orthorhombic Tm$_{2}$RuPSi (Immm, orthorhombic)
functional: ML-HSE06
remark: 4f levels left out
estimated E$_{g}$: 0.00 eV

orthorhombic MgCd$_{2}$Te$_{2}$S (Cmc2$_{1}$, orthorhombic)
functional: ML-HSE06
estimated E$_{g}$: 2.25 eV

GeYMnS4 (P-1)
functional: ML-HSE06
estimated E$_{g}$: 1.17 eV

SrEuI4 (P2/m)
functional: ML-G0W0 with spin-orbit coupling
estimated E$_{g}$: 3.42 eV

tetragonal NaBaAgSiO$_{4}$ (P$\bar{4}$2$_{1}$m, tetragonal)
functional: ML-HSE06
estimated E$_{g}$: 3.27 eV

rhombohedral sodium nickel fluoride (NaNiF$_{3}$) (R$\bar{3}$c, rhombohedral)
functional: ML-HSE06
estimated E$_{g}$: 6.16 eV

orthorhombic Sc$_{2}$SiRh$_{6}$O$_{14}$ (P2$_{1}$2$_{1}$2$_{1}$, orthorhombic)
functional: ML-HSE06
estimated E$_{g}$: 2.82 eV

monoclinic CuTi$_{2}$Se$_{4}$ (Cm, monoclinic)
functional: ML-HSE06
estimated E$_{g}$: 0.12 eV